# Values estimated by a neural network for real and hypothetical materials (not calculations)

We ran ML-r²SCAN on Ca3BiI3 [Pm-3m] and found that its optical dielectric constant calculated with r2SCAN is 5.34.
We ran ML-r²SCAN on Ca3Al6N8 [Pbam] and found that its optical dielectric constant calculated with r2SCAN is 4.70.
When Al2In4Sb3As3 [Pccn] is calculated with ML-HSE06, the ε_∞ is 11.6.
We ran ML-HSE06 on GaSiS3 [P-31m] and found that its ε_∞ is 6.50.
When Cs2BaLaYSe5 [P-1] is calculated with ML-HSE06, the ε_∞ is 4.75.
When NaCa2ScO4 [Cmmm] is calculated with ML-r2SCAN and HSE06, the ε_∞ is 3.41.
We ran ML-r²SCAN on ZnAs2 (zinc diarsenide) [P4_32_12] and found that its optical dielectric constant calculated with r2SCAN is 10.8.
When C10H8ClNO [P-1] is calculated with ML-HSE06, the ε_∞ is 3.01.
When U2Mo3WO18 [Cm] is calculated with ML-HSE06, the ε_∞ is 3.83.
We ran ML-r²SCAN on Rb2MgTe2 [Cmc2_1] and found that its ε_∞ is 4.17.
When Na2Pd(SeO4)2 [P-1] is calculated with ML-HSE06, the ε_∞ is 2.75.
When ZnGa2SiN4 [P-42m] is calculated with ML-r²SCAN, the optical dielectric constant calculated with r2SCAN is 5.13.
We ran ML-HSE06 on MgLaF5 [P1] and found that its ε_∞ is 2.30.
When CsLiCeSe3 [P2_1/m] is calculated with ML-r2SCAN and r2SCAN+rVV10, the ε_∞ is 5.51.
When Dy2ZrO5 [Pnma] is calculated with ML-HSE06, the ε_∞ is 4.14.
When SrNi3O6 [C2/m] is calculated with ML-r²SCAN, the ε_∞ is 6.45.
We ran ML-HSE06 on Ag2YGaS4 [I-4] and found that its ε_∞ is 5.45.
We ran ML-HSE06 on CaMgSnS4 [P4_122] and found that its ε_∞ is 5.02.
When CsSb4Br3F12 [R-3] is calculated with ML-HSE06, the ε_∞ is 2.82.
When KSiP4Se10 [P-1] is calculated with ML-r²SCAN, the optical dielectric constant calculated with r2SCAN is 5.83.
We ran ML-r2SCAN+rVV10 and HSE06 on BaMgVF6 [P2_1/c] and found that its ε_∞ is 2.23.
When Na7HgAtBr8 [P-1] is calculated with ML-r2SCAN and r2SCAN+rVV10, the ε_∞ is 3.22.
We ran ML-r2SCAN+U and HSE06 on NiTiMoO6 [P-31c] and found that its ε_∞ is 5.92.
When K3Bi2NpS6 [C2/m] is calculated with ML-r2SCAN and r2SCAN+rVV10, the ε_∞ is 6.04.